K3Li8P13 (space group R3) by ML-HSE06 -> predicted E_g 2.25 eV
Rb2LiAmCl6 (space group Fm-3m) by ML-r2SCAN+rVV10 -> predicted E_g 0.57 eV
CuSbS3 (space group R-3), at a temperature of 300 K by ML-r2SCAN+rVV10 -> lattice contribution to thermal conductivity in the isotopically pure limit 12.8 W/mK
Y24Cu4Ni3Ag2 (space group P312) by ML-r2SCAN -> E_form -0.12 eV atom⁻¹
SrCa2CdS4 (space group Cmmm), point defect Na_Ca by an ML model of the study of a defect (r2SCAN, against HSE06's band edges, with one trapped carrier's self-interaction removed) (remark: further charges may be stable) -> formation energy of the defect with the Fermi level at mid-gap, under growth conditions that favour it -0.32 eV
Al2GeSb2 (space group P-42m) by ML-r2SCAN+rVV10 -> average lattice thermal conductivity κ_L at room temperature without isotope scattering (Boltzmann transport equation, r2SCAN) 36 W/mK
CuAlHf2N4 (space group P3m1) by ML-r2SCAN -> ε_∞ (r2SCAN) 7.80
Mg30FeSnO32 (space group P4/mmm) by ML-r2SCAN+U (remark: without LO-TO splitting) -> highest phonon wavenumber at q = 0 (without LO–TO splitting) 649 cm^-1